Estimated by a model fitted to DFT

| Crystal | System | Method | Remark | Acceptor ionization energy (0/1−) [eV] |
|---|---|---|---|---|
| 4H-SiC | Mg(Si)-Pt(C) pair | estimated DFT-HSE06 | shallow levels aren't counted | 1.88 |